Approximate values from a learned model for real and hypothetical materials (not first-principles results):

amorphous Al<sub>0.86</sub>Y<sub>0.1</sub>Ba<sub>0.04</sub>O<sub>1.48</sub>
functional: ML-r2SCAN+rVV10
remark: a learned potential made the glass
formation energy: -3.30 eV per atom

amorphous P60Fe28Ni12
functional: ML-DFT-r2SCAN
remark: a learned potential made the glass
formation energy: -0.23 eV per atom

amorphous aluminum lanthanum zirconium oxynitride (La/(Al+La+Zr) = 0.32, Zr/(Al+La+Zr) = 0.12, N/(N+O) = 0.38)
functional: ML-r2SCAN+rVV10
remark: a learned potential made the glass
formation energy: -2.65 eV per atom

amorphous Sn<sub>0.44</sub>Mg<sub>0.32</sub>In<sub>0.24</sub>O<sub>1.56</sub>
functional: ML-r2SCAN+rVV10
remark: a learned potential made the glass
formation energy: -2.06 eV per atom